A fitted model's guesses for materials that may not exist (not first-principles results)

- film of Cd (0001) on ZrO2 (101) (tetragonal zirconia structure): ML-r2SCAN+rVV10 with HSE06 band edges n-type Schottky barrier height 1.18 eV
- film of Ru (0001) on Ca-terminated CaTiO3 (010) (orthorhombic perovskite structure): ML-r2SCAN+rVV10 with HSE06 band edges n-type Schottky barrier height 1.05 eV